All results below come from a machine-learned surrogate that estimates what the named method would give; none is a calculation or measurement. Some random noise has been added.

Within surrogate r2SCAN, the best-site segregation energy (interface minus semiconductor interior) for Al occupying one Si site sitting between the Ni2Si film and the SiGe(110) surface (remark: an idealized interface) comes to about -1.11 eV.
Checked the surrogate r2SCAN interfacial segregation energy (energy at the preferred interface site, taking the semiconductor interior as zero) for the Ag_i defect at the plane of contact between Y and SiGe(001) (remark: an idealized interface) and got -3.13 eV.
The value we adopt for the surrogate HSE06 defect-defect binding energy of a single O vacancy adjacent to substitutional Ca on the Zr site in Hf0.5Zr0.5O2 in hafnia's polar orthorhombic form, with Hf and Zr in alternate (001) planes (remark: all defects neutral) is 6.4 eV.
Within surrogate r2SCAN, the interfacial dopant segregation energy for the P_Si substitutional defect at an interface site in the Nb/SiGe(001) stack (remark: an idealized interface) comes to -1.2 eV.
For the In(101)/VN(001) (rock salt structure) interface with Zr at an areal density of 9.7 nm^-2 (remark: not checked against measurements), the relaxed separation work expected from surrogate r2SCAN is 2.5 J/m².
Our surrogate r2SCAN estimate of the interfacial segregation energy (energy at the preferred interface site, taking the semiconductor interior as zero) for Na at an interstitial site at the buried interface of Nb3Ga-covered Si(111) (remark: an idealized interface) is -1.7 eV.
We report the surrogate HSE06 total association energy (energy released when the vacancy and all dopants come together, all species neutral) for the PIn2V cluster in Si as 5.5 eV.
This section concerns a pair of adjacent defects in SiGe, ordered as zinc blende (the real alloy is random) comprising a single F atom replacing Ge and the Ru_i defect (remark: all defects neutral), whose pair binding energy in surrogate HSE06 is 2.9 eV.
